However they are worded, all statements below give machine-learned estimates of the named method's results, not calculations or measurements. Some random noise has been added.

Using surrogate r2SCAN, we find that the relaxed work of adhesion for Cu(111)/Nb₂C(01-11) with manganese at a coverage of 0.42 ML between film and substrate (remark: not checked against measurements) is 3.51 J/m^2.
In the surrogate r2SCAN description of an interface between a-Al₀.₆Ti₀.₄O₁.₇ and Si(001) containing antimony on the Si sublattice (remark: an idealized interface; a learned potential made the glass), the segregation energy (negative when the best interface site is more stable than a site inside the semiconductor) is about -0.2 eV.
The surrogate r2SCAN functional places the interfacial segregation energy (energy at the preferred interface site, taking the semiconductor interior as zero) for magnesium on a host lattice site where Nb meets Ge(001) (remark: an idealized interface) at -2.1 eV.
Using surrogate HSE06, we find that the complex binding energy (energy released on pairing) for neutral pair from neutral constituents for the vanadium interstitial paired with Ge-site Mn in zinc blende SiGe (F-43m, no. 216, ordered alloy) is 2.7 eV.
In the case of a V(C)-Ba(Si) pair in 4H-carborundum, the binding energy (positive if they attract) (between neutral defects) from surrogate HSE06 is 5.48 eV.
The relaxed work of separation obtained with surrogate r2SCAN for Sb(0001) in contact with CoSi₂(111) across an interface containing oxygen at 10.0 atoms per nm² (remark: not checked against measurements) is 0.0 J/m^2.
For the association energy (neutral defects, positive means attraction) of a complex of a ruthenium interstitial and a substitutional selenium dopant in diamond-cubic germanium (Fd3̄m), surrogate HSE06 yields 1.6 eV.
Applied to the Cr(110)/PbWO₄(101) interface after the addition of 1.2e15 carbon atoms per square centimetre (remark: not checked against measurements), surrogate r2SCAN gives the work of separation (relaxed separated slabs minus the joined interface, per unit area, with the impurity on its preferred side) as 0.1 J/m^2.
The predicted binding energy of the complex for neutral defects (energy cost of separating the pair) for the As–B complex (As_N–B_Al) in 2H-aluminum nitride, using surrogate HSE06, is 2.0 eV.
Q: What is the surrogate HSE06 E_b (positive = bound) for neutral pair from neutral constituents for a Re substitutional on Ge neighboring a Ni substitutional on Si (ReGe–NiSi) in zinc blende SiGe (an ordered alloy)? A: 1.00 eV.
Note that the surrogate HSE06 pair binding energy for neutral defects (> 0 is attractive) for Mg(Cu)-Mo(i) in cuprite cuprous oxide is 1.48 eV.
For P on Se's site next to interstitial Ag in zinc-blende ZnSe (F-43m), we find the surrogate HSE06 binding energy (neutral pair from neutral constituents, energy released on pairing) to be 2.42 eV.
System: an oxygen–arsenic defect pair (O(i)–As(O)) in cubic yttrium oxide (Ia-3, No. 206); functional: surrogate HSE06; E_bind (positive = bound) for neutral defects: about 1.7 eV.
